Read every value below as a machine-learned estimate of what the stated method would give, not as a calculation or measurement. Some random noise has been added.

As for the In(101)/HfSi(111) (FeB structure) interface after the addition of a sheet density of 1.0e15 C atoms per cm² (remark: this method has passed no lab check, and failed one on pairs that react), the separation energy per unit area (after relaxation, impurity kept on the side that minimizes the energy) with ML-estimated r2SCAN+rVV10 comes out at 1.2 J/m².
Within ML-estimated r2SCAN, the segregation energy (minimum dopant energy over interface sites minus its energy within the semiconductor) for Ge at a site normally held by Si at the plane of contact between ScGe and Si(001) (remark: an idealized interface) comes to about -0.4 eV.
What does ML-estimated HSE06 give for the interstitial-to-cluster binding energy of an interstitial Co atom bound to the As4V complex in germanium (remark: all defects neutral)? about 2.65 eV.
Method: ML-estimated r2SCAN; property: segregation energy; structure: Ge occupying one Si site at the interface between Mo and Si(110) (remark: an idealized interface); value: 0.0 eV.
Q: What is the ML-estimated r2SCAN relaxed separation work for orthorhombic perovskite-type YAlO3(010) covered first with 13.7 atoms of F per square nanometre and then with W(110) (remark: not checked against measurements)? A: about 1.4 J/m2.
For the relaxed adhesion energy (work per area to split the interface, minimized over which surface keeps the impurity) for the K(110)/FeB-type TiSi(001) interface after the addition of S at 2.57 monolayer coverage (remark: not checked against measurements), the ML-estimated r2SCAN value is about 1.5 J/m2.
Note on SiGe (F-43m) containing one Zr atom in place of a host Si atom and Pt substituting for Si as nearest neighbours: neutral complex binding energy with ML-estimated HSE06 is 0.9 eV.
When the first-neighbour pair formed by Zr at an interstitial site and the Bi-on-Ce substitution in fluorite CeO2 is treated with ML-estimated HSE06, the pair binding energy (neutral charge states, negative if unbound) is 1.36 eV.
Note on monolayer MoSe2 containing the Re-on-Mo substitution and a single Mo vacancy as nearest neighbours: pairing energy (isolated neutral defects minus neutral pair, positive if bound) with ML-estimated HSE06 is 1.1 eV.
The entry for In0.5Ga0.5As, with In and Ga in alternate (001) planes (the real alloy is mostly random) containing an interstitial Ni atom and the Bi_In substitutional defect as nearest neighbours records the ML-estimated HSE06 defect-pair binding energy (all species neutral, positive for attraction) as 0.17 eV.
For the interface segregation energy (referenced to the dopant inside the semiconductor, negative if the best interface site attracts it) for a substitutional P atom at the interface of Ge(110) with an overlayer of Ti3Au (remark: an idealized interface), the ML-estimated r2SCAN value is -1.88 eV.
